A machine-learned model estimated all of the following values to approximate the stated functional; they are not calculations or measurements. Some random noise has been added.

With ML-estimated HSE06, the binding energy Eb for neutral pair from neutral constituents (positive = bound) for a nearest-neighbor W(i)–B(Si) pair in Si2N2O (#36) is 5.76 eV.
In the case of a single Bi atom replacing Se directly beside the Pt_W substitutional defect in WSe2 monolayer, the neutral-pair binding energy from ML-estimated HSE06 is 1.3 eV.
The ML-estimated r2SCAN result for the segregation energy per dopant atom of a single Zr interstitial at the buried interface of Sn-covered Si(110) (remark: an idealized interface) is -2.9 eV.
[ML-estimated HSE06] The trap binding energy (last interstitial only, all species neutral, positive if trapped) for a single N interstitial trapped by a cluster of three Al substituted next to a vacancy in diamond cubic Si (Fd-3m) is 5.20 eV.
For Ru at an interstitial site placed at the TaGe2-on-Ge(111) interface (remark: an idealized interface), ML-estimated r2SCAN gives the best-site segregation energy (interface minus semiconductor interior) as -2.85 eV.
For the Vac_Ga–Sc_Ga center in GaSb, ML-estimated HSE06 gives the pair binding energy for neutral defects (energy released on pairing) as about 0.5 eV.
With the ML-estimated r2SCAN functional, the minimum segregation energy (interface minus semiconductor interior, at the most favourable site) for an extra Ta atom between lattice sites at the interface that SiGe(110) forms with Li (bcc) (remark: an idealized interface) works out to -1.1 eV.
If ML-estimated HSE06 is used for Pd on Si's site next to Pd on Si's site in diamond cubic Si (Fd-3m), the resulting binding energy (positive if they attract) (between neutral defects) is 0.8 eV.
The value we adopt for the ML-estimated HSE06 binding energy (positive if they attract) (between neutral defects) of an O–Ni defect pair (O_Si–Ni_i) in Si is 1.62 eV.
ML-estimated r2SCAN puts the interfacial work of separation for an overlayer of RuAl(110) on YAlO3(100) with S impurities at 1.1e15 cm⁻² at the buried interface (remark: not checked against measurements) at 0.3 J m⁻².
The ML-estimated r²SCAN+rVV10 result for the work of separation (relaxed separated slabs minus the joined interface, per unit area, with the impurity on its preferred side) of Os(0001) deposited over Si at a coverage of 0.38 ML on CaF2(111) (remark: this method failed a lab check: a work of adhesion's change between two substrates) is 0.3 J m⁻².
With the ML-estimated r2SCAN functional, the segregation energy per atom (most stable interface position minus a position inside the semiconductor) for the Ir/Si(111) heterointerface hosting Sb occupying one Si site (remark: an idealized interface) works out to -1.3 eV.
With ML-estimated r²SCAN+rVV10, the film-substrate work of separation (including relaxation, with the impurity remaining on the surface where it is more stable) for Au(001) on MoB2(10-14) with 0.56 ML of B where the two meet (remark: this method has passed no lab check, and failed one on pairs that react) is 2.7 J m⁻².
Note on a single Mg atom replacing Si where Re meets Si(110) (remark: an idealized interface): dopant segregation energy with ML-estimated r2SCAN is -3.35 eV.
Next is Ca on Ge's site next to Sn on Ge's site in diamond-cubic Ge (Fd-3m), where ML-estimated HSE06 puts the pairing energy for neutral pair from neutral constituents (positive = bound) at 0.68 eV.
For Ru(0001) bonded to B-terminated ZrB2(0001) with C at 1/2 monolayer coverage in between (remark: not checked against measurements), the ML-estimated r2SCAN relaxed separation work (lower of the values for leaving the impurity on the film or on the substrate) is about 3.34 J m⁻².
This section concerns one Zn atom in an interstitial position at the interface between a-Zr0.9Al0.1O1.95 and Si(001) (remark: an idealized interface; a learned potential made the glass), whose segregation energy (best interface site versus semiconductor bulk, negative values favour pile-up) in ML-estimated r2SCAN is about -1.26 eV.
The ML-estimated HSE06 complex binding energy (positive if bound) for neutral defects for Ta on Si's site next to interstitial B in diamond cubic Si (Fd-3m) is 1.8 eV.
